cubic LaYRuCr intermetallic (No. 216); ML-DFT-r2SCAN; plasma frequency: 3.22 eV
Mg2Pd3 (C2/m); ML-DFT-r2SCAN; plasma frequency: 5.44 eV
trigonal MgLa<sub>2</sub>Mn<sub>3</sub>O<sub>9</sub> (magnesium lanthanum manganese oxide) (No. 165); ML-r2SCAN+U; plasma frequency: 2.51 eV
tetragonal Ti<sub>7</sub>Au intermetallic (No. 123); ML-DFT-r2SCAN; plasma frequency: 2.67 eV
orthorhombic TiTa<sub>2</sub>B<sub>4</sub> (titanium tantalum boride) (No. 71); ML-DFT-r2SCAN; plasma frequency: 4.11 eV
monoclinic InNb<sub>2</sub>O<sub>6</sub> (indium niobium oxide) (No. 12); ML-r2SCAN, from the Fermi surface; mean plasma energy ħω_p: 1.72 eV
ScPt4Al (Cmcm); ML-DFT-r2SCAN; plasma frequency: 3.91 eV
orthorhombic Ca<sub>2</sub>Si<sub>3</sub> (calcium silicide) (No. 43); ML-DFT-r2SCAN; plasma frequency: 1.94 eV
tetragonal Rh<sub>5</sub>PdGa<sub>4</sub> intermetallic (No. 123); ML-DFT-r2SCAN; plasma frequency: 3.97 eV
V4RePt3 (I4/mcm); ML-DFT-r2SCAN; plasma frequency: 2.64 eV
monoclinic Ag<sub>5</sub>ClSe<sub>2</sub> (No. 8); ML-DFT-r2SCAN; plasma frequency: 0.98 eV
rhombohedral Co<sub>2</sub>Ge<sub>6</sub>RuSb<sub>12</sub>Sc<sub>7</sub> (No. 166); ML-DFT-r2SCAN; plasma frequency: 2.76 eV
monoclinic NaBi<sub>3</sub>Te<sub>4</sub> (sodium bismuth telluride) (No. 12); ML-r2SCAN+rVV10, from the Fermi surface; mean plasma energy ħω_p: 3.80 eV
tetragonal La<sub>2</sub>Mg<sub>6</sub>Al<sub>3</sub>Co<sub>2</sub> intermetallic (No. 123); ML-DFT-r2SCAN; plasma frequency: 2.69 eV
orthorhombic Ta<sub>3</sub>Os<sub>2</sub>Ru intermetallic (No. 21); ML-DFT-r2SCAN; plasma frequency: 4.35 eV
hexagonal LuAuGe (lutetium gold germanide) (No. 187); ML-DFT-r2SCAN; plasma frequency: 2.34 eV
tetragonal Nb2TcB2 (P4/mbm, tetragonal); ML-DFT-r2SCAN; plasma frequency: 4.16 eV
Pt8Cu2Sb (C2/m); ML-DFT-r2SCAN; plasma frequency: 3.24 eV
orthorhombic La<sub>3</sub>ZnAg<sub>2</sub> intermetallic (No. 65); ML-DFT-r2SCAN; plasma frequency: 3.85 eV
rhombohedral Pd<sub>3</sub>PtSe<sub>8</sub> (palladium platinum selenide) (No. 166); ML-r2SCAN+rVV10; plasma frequency: 1.34 eV
V2CoNi (P4/mmm); ML-DFT-r2SCAN; plasma frequency: 5.37 eV
Ca3GaSn3 (C2/m); ML-DFT-r2SCAN; plasma frequency: 2.00 eV
tetragonal LaPt<sub>2</sub>P<sub>2</sub> (lanthanum platinum phosphide) (No. 123); ML-DFT-r2SCAN; plasma frequency: 4.25 eV
cubic CaLa<sub>3</sub>Se<sub>4</sub> (calcium lanthanum selenide) (No. 221); ML-r2SCAN+rVV10; plasma frequency: 4.68 eV